Estimates, from a fitted model

Columns: ML-estimated E_g [eV]; ML-estimated melting point [K]
AlBiMoO₆: 3.1, 1244
BaMn₀.₄Zn₁.₆Sb₂: 0.31, 1233
Pnma BaTb2S4: 2.8, 1977
Ag₂Al₂SnSe₆: 1.8, 1072
Tl₀.₈Ag₀.₂BrO₂: 2.5, 698
SrP2F12: 11.0, 421
Ga0.4In0.6Se: 1.2, 1008
Na₂La₂Sb₂S₉: 2.1, 1080
Bi3AsS3: 0.74, 885
Imm2 Ba₅In₄Te₄Se₇: 1.8, 1233
Sr₂Na₀.₄₇Tl₀.₅₃Cu₃S₅: 1.0, 1177
Na₀.₅Co₀.₇Ni₀.₃S₂: 0.61, 1043
LiInGeS₄: 3.2, 1093
SbI2.95Al0.05: 2.1, 465
Cs0.85In0.15Cu2Br3: 3.2, 676
Y₂.₉₉Gd₀.₀₁Si₅N₉O: 4.0, 2110
R-3c Ca3O6RhSc: 2.8, 2106
Mg₀.₄₆Sr₀.₅₄O: 5.7, 2185
P6₃mc Ga₀.₉₉Mn₀.₀₁N: 3.2, 2354
ordered Te₀.₅S₁.₅Mo: 1.6, 1505
AgCrSnS₄: 1.2, 1208
Bi₀.₃₄Sb₁.₆₆Te₃: 0.19, 857
Ba₃Er₂P₀.₉₂Sb₃.₀₈S₁₆: 2.3, 1156
RbInI₃: 2.1, 608
Tl₀.₉₈In₀.₈Sn₀.₀₂Se₂: 1.4, 961
BaGeCu₂O₄: 2.4, 1372
Nb₀.₂₃Ti₀.₇₇S₂: 0.42, 1456
Sb₀.₆GaAs₀.₄: 0.72, 1086
Hf₂Br₂O₉: 4.8, 1107
Se₄Sb₂Br₃: 1.8, 558
Sr₂Cr₂S₃O₂: 1.5, 1728
Ba2YInS5: 3.0, 1590